Estimates, from a fitted model

# ML-estimated volume per atom [Å^3]; ML-estimated Debye temperature [kelvin]; ML-estimated melting point T_m [K]; ML-estimated shear modulus [gigapascals]; ML-estimated formation enthalpy [eV/atom]
N₂F₃ = 15.03 160 126 3.67 -0.56
SrCu₂As₂H₂S₉ = 20.6 240 755 14.2 -0.45
K₄AsAu₃Se₈ = 28.3 150 793 9.9 -0.61
AgP₂Se₆ = 24.9 160 732 10.1 -0.14
K₂ZnGe₃Se₈ = 28.1 180 868 11.5 -0.71
monoclinic K₅CuC₅BrN₃O₂ (#14) = 20.5 230 766 9.8 -0.75
Eu₂SeMo₆H₃₆O₄₂ = 10.48 320 622 13.9 -1.4
Li₂MgH₁₂S₂O₁₄ = 9.18 430 604 16.8 -1.5
Cs₂HgGeTe₄ = 39.1 110 855 7.2 -0.63
Na₁₀CaSn₂.₄Si₉.₆ = 25.5 310 889 15.5 -0.14
Dy₂Zr₂Mo₇O₂₈ = 16.00 350 1467 31.4 -2.5
CuRh0.94Mn0.06O2 = 11.66 360 1615 46.2 -0.9
Ba₃GeH₁₂Mo₂O₁₇ = 11.66 310 819 17.1 -1.8
YbPd₁₃ = 15.50 260 1746 48.2 -0.19
KGeAsO₄·H₂O = 12.87 340 796 20.8 -1.6
PrInPt = 22.8 200 1764 33.9 -1.0
KSi₇H₅SeO₅ = 16.62 310 709 13.6 -1.1
Ta2GaTe2Br4 = 28.8 130 882 11.7 -0.8
Sn2P6Pb6S17 = 23.7 190 949 15.7 -0.42
TaInS4 = 21.7 230 1290 22.9 -0.9
Ag₂P₂H₉SbS₃C₂ = 14.15 220 528 7.9 -0.10
YbPH₅NO₇ = 10.08 380 813 22.5 -1.8
BaPH₇O₃F = 10.90 300 582 12.7 -1.4
KBaErTe₃ = 36.7 170 1512 16.0 -1.7